Rough figures, taken from calculations and perturbed at random.

If approximate r2SCAN+rVV10 with HSE06 band edges is used for P-43n Ag3PO4(110) on P21/c As2S3(010), the resulting valence band offset E_v(Ag₃PO₄) − E_v(As₂S₃) is 0.3 eV.
Q: What is the approximate r2SCAN+rVV10 with HSE06 band edges valence band offset E_v(Bi₄Te₃) − E_v(CdSe) for Bi₄Te₃ (10-14) (R-3m) on a CdSe (111)A (F-43m) substrate? A: 0.36 eV.
For reference, the approximate r2SCAN+rVV10 with HSE06 band edges valence band offset E_v(YCuS₂) − E_v(BaAgSb) for YCuS₂ (100) (Pnma) on a BaAgSb (10-12) (P6₃/mmc) substrate is about -1.88 eV.
The approximate r2SCAN+rVV10 with HSE06 band edges valence band offset E_v(InSb) − E_v(SiS₂) for F-43m InSb(111)A on Ibam SiS2(100) is 2.3 eV.
System: Mg₂Sn (110) (Fm-3m) on a Th₃P₄ (110) (I-43d) substrate; functional: approximate r2SCAN+rVV10 with HSE06 band edges; valence band offset E_v(Mg₂Sn) − E_v(Th₃P₄): about 0.2 eV.
Approximate r2SCAN+rVV10 with HSE06 band edges valence band offset E_v(Cu₂HgGeS₄) − E_v(HfPdSn) for Cu₂HgGeS₄ (110) (I-42m) on a HfPdSn (110) (F-43m) substrate: about -0.16 eV.
Question: For Fd-3m MgAl2O4(100) on I4/mmm Sr3Ti2O7(001), what is the valence band offset E_v(MgAl₂O₄) − E_v(Sr₃Ti₂O₇) in approximate r2SCAN+rVV10 with HSE06 band edges? Answer: -1.8 eV.
For a system consisting of P43212 Y2Ge2O7(001) on R-3c TeO3(10-11), the approximate r2SCAN+rVV10 with HSE06 band edges valence band offset E_v(Y₂Ge₂O₇) − E_v(TeO₃) is 0.70 eV.
The approximate r2SCAN+rVV10 with HSE06 band edges result for the valence band offset E_v(AgI) − E_v(Te) of F-43m AgI(100) on P3121 Te(10-10) is about 0.19 eV.
With the approximate r2SCAN+rVV10 with HSE06 band edges functional, the valence band offset E_v(CdSe) − E_v(SiS₂) for CdSe (10-10) (P6₃mc) on a SiS₂ (110) (Ibam) substrate works out to about 0.94 eV.
